These calculated values have been blurred a little, so none is exact.

Approximate PBE0 (4-/5-) transition level above the valence band for C(Al)-Ga(Al) in α-aluminum oxide (remark: C_Al–Ga_Al(-4) has rearranged away from the named sites; the host may rearrange around C_Al–Ga_Al(-4); C_Al–Ga_Al(-4) may not be converged; C_Al–Ga_Al(-5) can rearrange into a lower defect; C_Al–Ga_Al(-5) has rearranged away from the named sites; the host may rearrange around C_Al–Ga_Al(-5); some electrons of C_Al–Ga_Al(-5) may be the host's own; C_Al–Ga_Al(-5) may not be converged): about 8.37 eV.
The conduction band offset (second layer relative to the first layer) for the MgZnO (Mg fraction 0.1875)–MgZnO (Mg fraction 0.0625) heterointerface, pseudomorphic on GaN(0001), according to approximate HSE06 with spin–orbit coupling, is about 0.02 eV.
For silicon contacted by amorphous Ti0.50Si0.50 (sample 17) with Sb in place of Si at site 1 of plane 3 (4 neighboring Si atoms), the approximate r2SCAN (VASP, unrelaxed, cells: 4, spin orbit: False) segregation energy relative to the bulk is about 0.01 eV.
When Nb-vacancy-assisted migration of Nb-site Au in Nb (niobium) is treated with approximate DFT-r2SCAN, the E_form(vacancy) is 3.03 eV.
The approximate DFT-r2SCAN data give the activation energy for diffusion for Al-vacancy-assisted migration of Al-site Nb in Al (aluminum) as 2.6 eV.
The unrelaxed work of adhesion that approximate DFT-r2SCAN assigns to the crystalline W3TaC4/Al2O3 interface, with 4.5 interfacial O atoms per nm² (remark: a learned potential made the glass) is about 1.89 J m-2.
In approximate r2SCAN+rVV10 with HSE06 band edges, the valence band offset (bottom layer relative to the top layer) associated with WSSe on WS2 (remark: this method failed a lab check: barrier for holes) is about -0.63 eV.
In the case of a Σ13(510) GB in Cu containing an interstitial C impurity in cavity 2, the E_seg per defect from approximate LDA (VASP, on a learned potential's structure, mesh ang: 32) is about -1.11 eV.
Result for Si(Hf)-Zr(Hf) in ferroelectric orthorhombic hafnia, approximate DFT-HSE06 level, binding energy Eb (> 0 is attractive) for neutral defects: -0.04 eV.
